These calculated values have been blurred a little, so none is exact.

At the approximate HSE level, the metastable (+/0) thermodynamic transition level below the conduction band edge for the Sr_Hf–Li_i pair in monoclinic HfO2 (P21/c) (remark: the host may rearrange around Sr_Hf–Li_i(+1)) is about 4.58 eV.
Next is substitutional S on Ge site 8 of plane 5, with 1 Ge and 3 Si nearest neighbors, in wide sample 3 of an amorphous Ti0.50(Si,Ge)0.50 contact to Si0.5Ge0.5, where approximate r2SCAN (Ansatz, on VASP's structure) puts the electron barrier height shift at about -0.46 eV.
For As on Si's site next to Zr on Si's site in α-quartz SiO2 (P3221) (remark: the host may rearrange around As_Si–Zr_Si(-1)), we find the approximate r²SCAN metastable (0/-) thermodynamic transition level above the valence band edge to be 2.5 eV.
The short answer is that the approximate HSE segregation energy from bulk GaSb for substitutional Se on the Sb site at the InAs/GaSb(001) interface (1.33×10¹⁴ per cm²) is -0.19 eV.
For a system consisting of the P_C–Va_C pair in C (Fd-3m), the approximate HSE binding energy of the complex (positive if bound) for neutral defects is 8.45 eV.
The approximate HSE value of the impurity energy in bulk germanium relative to bulk silicon for interstitial sodium at the interface of germanium grown on (001)-oriented silicon (1.69×10¹⁴ per cm²) is about -0.26 eV.
Next is 1L-MoSeS/1L-Bi2Te3 (remark: this method failed a lab check: barrier for holes), where approximate r2SCAN+rVV10 with HSE06 band edges puts the valence band offset ΔEv (positive if lower in MoSeS) at about 1.2 eV.
For palladium diffusing interstitially in zinc-blende BN (neutral charge state), the 3D migration barrier at the approximate r²SCAN level of theory is about 1.64 eV.
If approximate HSE is used for C substituting for As or P at the In0.5Ga0.5As/InP(001) interface (1.43×10¹⁴ per cm²), the resulting segregation energy from bulk InP is about -0.18 eV.
Approximate HSE06 + spin-orbit coupling valence band offset ΔEv (positive if lower in Al0.4375Ga0.5625As) for the InxAl1−xP (x = 0.25)/AlxGa1−xAs (x = 0.4375) interface (substrate: Al0.4375Ga0.5625As(001)): -0.41 eV.
For the segregation energy per defect of Cu Σ3(111) with O_i at GB site 2, approximate r²SCAN yields about -0.35 eV.
The value we adopt for the approximate HSE06 + spin-orbit coupling conduction band offset ΔEc (positive if lower in Cd0.9375Mg0.0625Se0.4375Te0.5625) of Cd0.9375Mg0.0625Se0.4375Te0.5625/Cd0.25Mg0.75S0.1875Te0.8125 on Zn0.625Cd0.375Te(001) is about 0.90 eV.
Going by approximate r2SCAN (VASP, relaxed, force limit: 0.01, spin orbit: False), the impurity segregation energy from the bulk for In for Ge in plane 1 (site 3, with 2 Ge and 2 Si as neighbours) at a contact of amorphous Ti0.50(Si,Ge)0.50 on Si0.5Ge0.5, sample 7 should be -1.3 eV.
The metastable (-/2-) thermodynamic transition level above the valence band edge obtained with approximate r²SCAN for a vacancy of Ti next to interstitial H in tetragonal SrTiO3 (I4/mcm) (remark: sensitive to the host's soft mode; the perfect host can distort, which the reference lacks) is 0.60 eV.
In the approximate HSE description of substitutional O on the As site at the In0.25Ga0.75As/GaAs(001) interface (1.56×10¹⁴ per cm²), the segregation energy from bulk In0.25Ga0.75As is 0.1 eV.
Modelling interstitial oxygen at the interface of germanium grown on (111)-oriented silicon (1.95×10¹⁴ per cm²) with approximate HSE, one finds that the solute segregation energy ΔE_seg referenced to a bulk-like site in Si is about 0.00 eV.
Approximate r²SCAN puts the three-dimensional diffusion barrier (upper limit) for B migration by the interstitial mechanism in La2O3 (P-3m1, hexagonal, charge +3) (remark: The lowest form's or the saddle's largest moves, in the smaller cell and then in HSE06, add up to over 0.8 Å, so HSE06's value is less sure) at about 2.7 eV.
